| compound | functional | remark | result |
|---|---|---|---|
| amorphous SiO2/HfO2 with an oxide layer of 75% Ga and 25% Na | ML-DFT (r2SCAN) | a learned potential made the glass; this method failed a lab check; the HfO2 is largely crystalline | shift in threshold voltage -0.48 V |
| Os (0001)/1L-ZrSe2 contact | ML-r2SCAN+rVV10 | - | work per unit area to rigidly separate the interface 1.5 J m⁻² |